{"formula": "Al2GeO4(OH)2", "sg": "C2/c", "xc": "ML-r²SCAN + spin-orbit coupling", "conduction-band spin-splitting coefficient α [eV Å]": 0.0000}
{"formula": "Pa(SO4)2Cl", "sg": "P-3m1", "xc": "ML-r²SCAN + spin-orbit coupling", "conduction-band spin-splitting coefficient α [eV Å]": 0.0000}
{"formula": "C11H13IO4", "sg": "P-1", "xc": "ML-r²SCAN + spin-orbit coupling", "conduction-band spin-splitting coefficient α [eV Å]": 0.0000}
{"formula": "yttrium indate", "sg": "I4/mcm", "xc": "ML-r²SCAN + spin-orbit coupling", "conduction-band spin-splitting coefficient α [eV Å]": 0.0000}
{"formula": "Bi1 Ce1 N1 S2", "sg": "P4/nmm", "xc": "ML-r²SCAN + spin-orbit coupling", "conduction-band spin-splitting coefficient α [eV Å]": 0.0000}
{"formula": "HgYNaCl6", "sg": "P-31c", "xc": "ML-r²SCAN + spin-orbit coupling", "conduction-band spin-splitting coefficient α [eV Å]": 0.0000}
{"formula": "C9H13I3O", "sg": "P-1", "xc": "ML-r²SCAN + spin-orbit coupling", "conduction-band spin-splitting coefficient α [eV Å]": 0.0000}
{"formula": "H2 In1 O8 P2 Rb1", "sg": "P21/c", "xc": "ML-r²SCAN + spin-orbit coupling", "conduction-band spin-splitting coefficient α [eV Å]": 0.0000}